the In0.375Ga0.625As0.5Sb0.5/Al0.125Ga0.875As0.375Sb0.625 interface (substrate: GaSb(001)) was studied in ML-HSE06 + spin-orbit coupling (remark: this method failed a lab check), where its conduction band step from In0.375Ga0.625As0.5Sb0.5 to Al0.125Ga0.875As0.375Sb0.625 equals 0.3 eV.

Ni3ZnO4 (P4/mmm) was studied in ML-DFT-r2SCAN, where its average linear thermal expansivity at T = 300 K equals 10 10⁻⁶/K.

a film of NbC on GaN(0001) was studied in ML-DFT-r2SCAN, where its interface energy per unit area equals -0.1 J/m^2.

Fe4 La1 Sc1 (P6/mmm, no. 191) was studied in ML-DFT-r2SCAN, where its enthalpy of formation equals 0.1 eV per atom.

C replacing O in ordered In1.75Ga0.25O3 (C2/c, no. 15) was studied in ML-r²SCAN with HSE06 band edges (remark: further charges may be stable), where its charge-state transition level (+/0) referenced to the VBM equals 2.4 eV.

Within ML-r²SCAN+rVV10, Cs2 Pb1 Sb2 Sr1 (Ibam, no. 72) (remark: without LO-TO splitting) is found to have an ω_max(Γ) of 150 1/cm.

Within ML-r²SCAN+U on a learned potential's paths, O vacancy migration in Ba1 Co2 La1 O6 (P4/mmm, no. 123) (path: the easiest) is found to have a diffusion energy barrier of 0.8 eV.

Li and Au on each other's sites in LiAuO2 (P63/mmc) (charge: 0) was studied in ML-DFT-r2SCAN, where its site-exchange energy for two neighboring atoms equals 2.0 eV.

Within ML-r²SCAN+rVV10, non-crystalline PbO-SiO2 (32 mol% SiO2, balance PbO) (remark: a learned potential made the glass) is found to have a Young's modulus E of 37 GPa.

The (103) surface of Sr3CaCl4F4 (P4mm) was studied in ML-DFT-r2SCAN, where its surface energy σ equals 0.5 J/m^2.

Within ML-r²SCAN with HSE06 band edges, a film of CuS2 on Si(111), with Sb segregated at the interface (remark: this method failed a lab check) is found to have an n-type barrier height of 0.2 eV.

the interface between Sn(100) and zinc blende-type BN(110) was studied in ML-r²SCAN+rVV10 (remark: this method failed a lab check), where its W_sep equals 0.5 J/m^2.